Estimates, from a fitted model

ML-estimated longitudinal sound speed [km/s]
BaH$_{2}$MoO$_{5}$: 3.93
Fe$_{9}$N$_{7}$: 6.8
Ca$_{0.8}$Sr$_{0.2}$F$_{2}$: 6.2
NSZr$_{2}$: 6.9
AsLuNi: 4.53
Ta0.008Mn0.05Ge0.87Sb0.072Te: 3.19
Br$_{5}$CuNa$_{3}$: 2.70
CuEuTe$_{2}$: 3.12
Mg$_{2}$Si$_{0.79}$Ge$_{0.01}$Sn$_{0.19}$Sb$_{0.01}$: 6.9
Al$_{2}$Cu$_{3}$O$_{12}$Si$_{3}$: 8.2
Cl$_{8}$I$_{3}$K$_{3}$Tc$_{2}$: 2.69
Au$_{0.9}$Cu$_{0.1}$ (P6$_{3}$/mmc, no. 194): 3.33
Pd$_{2}$Sb$_{2}$TiZn: 4.43